# Predictions of a model fitted to DFT for materials that may not exist (not first-principles results)

With ML-r2SCAN+D3, we obtain for amorphous As–Sb–Te–Se (16 at.% As, 11 at.% Sb, 14 at.% Te and 59 at.% Se) (remark: a learned potential made the glass) a formation energy per atom of -0.03 eV per atom.
With ML-DFT-HSE06, we obtain for CuZnW2O8 (P-1) a predicted bandgap of 3.54 eV.
With ML-DFT-r2SCAN, we obtain for PbClF (P4/nmm) an effective mass of electrons of 0.48 m₀.
With ML-r2SCAN+rVV10, we obtain for Na8TiP4 (210) (Fd-3m) (from the bulk band edges) an ionization potential of 3.18 eV.